Surrogate-model predictions

When body-centered cubic Li(110) on a cubic TiIr3(100) substrate is calculated with ML-r²SCAN+rVV10, the work of separation W_sep is 3.51 J/m^2.

When F-43m YNiSb(110) on P-4m2 AlGaAs2(100) [zincblende (110)] is calculated with ML-r²SCAN+rVV10, the work of separation W_sep is 1.46 J/m^2.

We ran ML-r²SCAN+rVV10 on trigonal CaZn2As2(10-11) on a trigonal Se(10-10) substrate and found that its work of separation W_sep is 0.48 J/m^2.

We ran ML-r²SCAN+rVV10 on Cmcm NiB(010) on Immm Nb3B4(101) and found that its work of separation W_sep is 3.71 J/m^2.

When cubic MgAu(110) on a monoclinic HfSe3(001) substrate is calculated with ML-r²SCAN+rVV10 (remark: this method failed a lab check: work of separation), the work of separation W_sep is 0.97 J/m^2.

When bct In(101) on a NaCl-type TbAs(100) substrate is calculated with ML-r²SCAN+rVV10, the work of separation W_sep is 0.84 J/m^2.

We ran ML-r²SCAN+rVV10 on orthorhombic NiSi(011) on a trigonal HfSe2(0001) substrate (remark: this method failed a lab check: work of separation) and found that its work of separation W_sep is 0.59 J/m^2.

We ran ML-r²SCAN+rVV10 on P63/mmc GaS(0001) on I4/mmm Ba2PbO4(112) and found that its work of separation W_sep is 0.29 J/m^2.